Estimated by a model fitted to DFT

Al2O3 (space group C2/m), Mn migration by the interstitial mechanism, θ-phase, charge +1 | surrogate r²SCAN | migration barrier: 0.37 eV
monoclinic HfO2, diffusion of interstitial iron, net charge 0 | surrogate r²SCAN | migration barrier: 2.28 eV
3C-SiC, tantalum–vacancy pair moving on the carbon sublattice, net charge +4 | estimated HSE | migration barrier: 6.16 eV